{"formula": "melt-quenched amorphous In–Si–O (24.3 at.% In, 13.1 at.% Si and 62.6 at.% O)", "xc": "ML-r2SCAN+rVV10", "remark": "a learned potential made the glass", "E [GPa]": 92}
{"formula": "melt-quenched amorphous Si–Al–Ca–O (22.5 at.% Si, 10.1 at.% Al, 3.6 at.% Ca and 63.8 at.% O)", "xc": "ML-r2SCAN+rVV10", "remark": "a learned potential made the glass", "E [GPa]": 76}
{"formula": "a-CoZrB (atomic ratio Co:Zr:B = 62:19:19)", "xc": "ML-r²SCAN", "remark": "a learned potential made the glass; the modulus is about 15% above a fully relaxed glass's", "E [GPa]": 156}
{"formula": "melt-quenched amorphous Sc–Si–Nb–O (12.5 at.% Sc, 12.2 at.% Si, 9.2 at.% Nb and 66.1 at.% O)", "xc": "ML-r2SCAN+rVV10", "remark": "a learned potential made the glass", "E [GPa]": 85}
{"formula": "amorphous Cu68B24Al8 oxynitride with 46% N", "xc": "ML-r2SCAN+rVV10", "remark": "a learned potential made the glass", "E [GPa]": 80}
{"formula": "melt-quenched amorphous K–Ga–Mg–Zn–O (29.9 at.% K, 12.5 at.% Ga, 6.5 at.% Mg, 5.4 at.% Zn and 45.7 at.% O)", "xc": "ML-r2SCAN+rVV10", "remark": "a learned potential made the glass", "E [GPa]": 43}
{"formula": "melt-quenched amorphous HfBCN (atomic ratio Hf:B:C:N = 54:6:17:23, ρ = 2.233 g/cm³)", "xc": "ML-r2SCAN+rVV10", "remark": "a learned potential made the glass", "E [GPa]": 187}
{"formula": "melt-quenched amorphous Sr–Pb–O (46.5 at.% Sr, 3.5 at.% Pb and 50 at.% O)", "xc": "ML-r2SCAN+rVV10", "remark": "a learned potential made the glass", "E [GPa]": 50}
{"formula": "amorphous Zn63Mg19In9Ga9 oxide", "xc": "ML-r2SCAN+rVV10", "remark": "a learned potential made the glass", "E [GPa]": 99}
{"formula": "melt-quenched amorphous SiNOH (atomic ratio Si:N:O:H = 38:14:18:30, ρ = 2.318 g/cm³)", "xc": "ML-r2SCAN+rVV10", "remark": "a learned potential made the glass", "E [GPa]": 86}
{"formula": "melt-quenched amorphous La–Hf–Si–O (26 at.% La, 9 at.% Hf, 2.6 at.% Si and 62.3 at.% O)", "xc": "ML-r2SCAN+rVV10", "remark": "a learned potential made the glass", "E [GPa]": 90}
{"formula": "melt-quenched amorphous Hf–P–O (30.3 at.% Hf, 2.6 at.% P and 67.1 at.% O)", "xc": "ML-r2SCAN+rVV10", "remark": "a learned potential made the glass", "E [GPa]": 139}
{"formula": "melt-quenched amorphous Nb–Y–Hf–O (12.2 at.% Nb, 10.6 at.% Y, 10.2 at.% Hf and 66.9 at.% O)", "xc": "ML-r2SCAN+rVV10", "remark": "a learned potential made the glass", "E [GPa]": 111}
{"formula": "a-ZrCuSi (atomic ratio Zr:Cu:Si = 46:28:26)", "xc": "ML-r²SCAN", "remark": "a learned potential made the glass; the modulus is about 15% above a fully relaxed glass's", "E [GPa]": 116}
{"formula": "amorphous Ge8Hf66S26", "xc": "ML-r2SCAN+rVV10", "remark": "a learned potential made the glass", "E [GPa]": 120}
{"formula": "melt-quenched amorphous SiCN:H (17 at.% Si, 52 at.% C, 9 at.% N and 22 at.% H, ρ = 2.098 g/cm³)", "xc": "ML-r2SCAN+rVV10", "remark": "a learned potential made the glass", "E [GPa]": 139}